Machine-learning estimates, not calculations

[estimated HSE06] MgO, magnesium–indium defect pair (Mg_i–In_Mg): binding energy (positive if they attract) (In_Mg(0) + Mg_i(0) + e⁻ → In_Mg–Mg_i(-1)) = 1.13 eV
[ML-predicted HSE06] GaN, zinc–iodine defect pair (Zn_Ga–I_N): binding energy (positive if they attract) (between neutral defects) = 3.94 eV
[estimated HSE06] ordered Hf0.5Zr0.5O2 [Pc, monoclinic], rhenium–fluorine defect pair (Re_Zr–F_O), an ordered alloy: binding energy (positive if they attract) (Fermi level at the host's own trapped hole's level) = -0.5 eV
[surrogate HSE06] zircon-type HfSiO4, copper–vacancy defect pair (Cu_i–V_Si): binding energy (positive if they attract) (v_Si(-1) + Cu_i(+1) → v_Si–Cu_i(0)) = 3.97 eV
[surrogate HSE06] c-BN, vacancy–magnesium defect pair (V_N–Mg_B): binding energy (positive if they attract) (Mg_B(-1) + v_N(+2) → Mg_B–v_N(+1)) = 3.79 eV
[surrogate HSE06] β-Ga2O3 [C2/m], B on Ga's site next to interstitial Cr: binding energy (positive if they attract) (B_Ga(0) + Cr_i(+3) → B_Ga–Cr_i(+3)) = 0.99 eV
[ML-HSE06] diamond (C), manganese–germanium defect pair (Mn_i–Ge_C): binding energy (positive if they attract) (Ge_C(0) + Mn_i(+1) → Ge_C–Mn_i(+1)) = 0.44 eV
[surrogate HSE06] monoclinic HfO2, zirconium–arsenic defect pair (Zr_Hf–As_Hf): binding energy (positive if they attract) (As_Hf(+1) + Zr_Hf(0) → As_Hf–Zr_Hf(+1)) = 0.04 eV
[surrogate HSE06] 2H-WSe2 [P63/mmc], interstitial Cr next to interstitial Fe: binding energy (positive if they attract) (Cr_i(+1) + Fe_i(+1) → Cr_i–Fe_i(+2)) = 0.09 eV
[ML-estimated HSE06] AlAs, tungsten–niobium defect pair (W_Al–Nb_Al): binding energy (positive if they attract) (between neutral defects) = 0.43 eV
[estimated HSE06] ZnGaInO4 [P2/m, monoclinic], lithium–germanium defect pair (Li_Ga–Ge_In), an ordered alloy: binding energy (positive if they attract) (Fermi level at mid-gap) = 0.76 eV
[estimated HSE06] rutile GeO2 [P42/mnm, tetragonal], zinc–nitrogen defect pair (Zn_Ge–N_O): binding energy (positive if they attract) (N_O(+4) + Zn_Ge(0) → N_O–Zn_Ge(+4)) = 3.41 eV
[surrogate HSE06] AlN, vacancy–tellurium defect pair (V_Al–Te_N): binding energy (positive if they attract) (Te_N(+1) + v_Al(-1) → Te_N–v_Al(0)) = 4.84 eV
[ML-estimated HSE06] zircon (ZrSiO4), manganese–nitrogen defect pair (Mn_i–N_O): binding energy (positive if they attract) (N_O(+2) + Mn_i(+4) → N_O–Mn_i(+6)) = -1.17 eV
[ML-predicted HSE06] bixbyite In2O3 [Ia-3, cubic], strontium–lithium defect pair (Sr_In–Li_In): binding energy (positive if they attract) (between neutral defects) = 1.6 eV
[ML-HSE06] Si, nickel–carbon defect pair (Ni_i–C_i): binding energy (positive if they attract) (between neutral defects) = 0.88 eV
[estimated HSE06] A-type La2O3, zirconium–boron defect pair (Zr_La–B_La): binding energy (positive if they attract) (B_La(-2) + Zr_La(+1) → B_La–Zr_La(-1)) = 0.68 eV
[ML-predicted HSE06] ZnO, antimony–sodium defect pair (Sb_Zn–Na_Zn): binding energy (positive if they attract) (Na_Zn(-1) + Sb_Zn(+3) → Na_Zn–Sb_Zn(+2)) = 1.41 eV
[estimated HSE06] Cu2O [Pn-3m], C on O's site next to Na on Cu's site: binding energy (positive if they attract) (C_O(-1) + Na_Cu(0) → C_O–Na_Cu(-1)) = -0.2 eV
[ML-estimated HSE06] molybdenite (MoS2) [P63/mmc, hexagonal], vacancy–scandium defect pair (V_S–Sc_Mo): binding energy (positive if they attract) (Sc_Mo(-1) + v_S(0) → Sc_Mo–v_S(-1)) = 0.41 eV
[estimated HSE06] CuAu-I ordered In0.5Ga0.5As, scandium–gallium defect pair (Sc_In–Ga_In), an ordered alloy: binding energy (positive if they attract) (Ga_In(0) + Sc_In(0) → Ga_In–Sc_In(0)) = -0.04 eV
[ML-predicted HSE06] 4H-SiC [P63mc, hexagonal], potassium–nitrogen defect pair (K_i–N_C): binding energy (positive if they attract) (Fermi level at the conduction band's bottom) = 0.43 eV
[ML-estimated HSE06] InP, hydrogen–arsenic defect pair (H_i–As_In): binding energy (positive if they attract) (between neutral defects) = 1.25 eV
[surrogate HSE06] wurtzite BeO, hafnium–copper defect pair (Hf_Be–Cu_Be): binding energy (positive if they attract) (between neutral defects) = 4.05 eV